Learned estimates of DFT results (not calculations)

Within ML-r²SCAN+rVV10, AgMn2InTe4 (I-42m, tetragonal) (temp. 300 K) is found to have a median relaxation time of heat-carrying phonons of 49 ps.

Within ML-r2SCAN meta-GGA, Sc5Rh3 (C2/c) is found to have an imaginary part of the dielectric constant due to interband transitions at 0.75 eV of 48.

Ca8As3PS3 (R-3m, rhombohedral) was studied in ML-r²SCAN+rVV10, where its mass density equals 2.9 g/cm3.

Within ML-r²SCAN+rVV10, Nb2RuS6 (Cm) (at 300 K) is found to have a percentage of the inverse lifetime of heat-carrying phonons due to four-phonon collisions of 2.6.

Within ML-r²SCAN+rVV10, Ca6As3I2Cl (P-3m1) is found to have a predicted band gap with SOC of 1.7 eV.

Pd3Bi2Au2 (C2/m, monoclinic) was studied in ML-r2SCAN meta-GGA, where its imaginary part of the dielectric constant due to interband transitions at 0.75 eV equals 54.

Within ML-r²SCAN+rVV10 and HSE06, C2H10F10Br2Tc2 (R3) is found to have an ionic permittivity of 1.8.

Within ML-r2SCAN meta-GGA, TiIn2Ga4Co5As12 (I4/mmm, tetragonal) is found to have an imaginary part of the dielectric constant due to interband transitions at 3 eV of 18.